Values estimated by a neural network for known or invented materials.

| Formula | Symmetry | Theory | Estimated VBM–CBM gap [eV] |
|---|---|---|---|
| AlFHfO5Ra2 | No. 99 | ML-HSE06 | 4.83 |
| AgCaSn2 | No. 63 | ML-HSE06 | 0.00 |
| C16H22CdN4O8 | No. 2 | ML-G0W0 with spin-orbit coupling | 5.71 |
| BiClTe | No. 186 | ML-HSE06 | 1.77 |
| Y8Sc7SbO24 | P-4 | ML-HSE06 | 3.51 |
| SrPtAgH6 | F-43m | ML-HSE06 | 0.00 |
| MgSe2 | No. 14 | ML-HSE06 | 1.98 |
| EuH2I8Sr3 | No. 41 | ML-HSE06 | 3.46 |
| Ca9S12Sr5Te2 | No. 15 | ML-G0W0 with spin-orbit coupling | 3.41 |
| NSi2 | No. 33 | ML-HSE06 | 1.30 |
| Ag3S8Sc3Ti | No. 166 | ML-HSE06 | 1.54 |
| Li2N5Ta | No. 8 | ML-HSE06 | 1.74 |